Crystal & Functional & Predicted E_g(first layer) [eV] \\
\hline
In0.4375Ga0.5625As0.25Sb0.75/In0.9375Ga0.0625P interface grown on InP(001) & ML-HSE06+SOC & 0.32 \\
In0.5Ga0.5P/In0.6875Ga0.3125As0.125P0.875 on GaAs(001) & ML-HSE06+SOC & 1.9 \\
In0.625Al0.1875Ga0.1875As/In0.8125Al0.1875As interface grown on InP(001) & ML-HSE06+SOC & 0.9 \\
ZnS0.25Se0.75/AlAs0.75P0.125Sb0.125 interface grown on Ge(110) & ML-HSE06+SOC & 2.3 \\
In0.9375Al0.0625As0.9375Sb0.0625/AlAs0.625Sb0.375 on In0.875Al0.125As(001) & ML-HSE06+SOC & 0.34 \\
Al0.75Ga0.25As/ZnS0.4375Se0.5625 interface grown on Ge(110) & ML-HSE06+SOC & 1.9 \\
GaAs/Al0.0625Ga0.9375As0.4375Sb0.5625 interface grown on InP(001) & ML-HSE06+SOC & 0.7 \\
In0.5Ga0.5As0.9375Sb0.0625/GaP0.25Sb0.75 interface grown on InSb(001) & ML-HSE06+SOC & 0.07 \\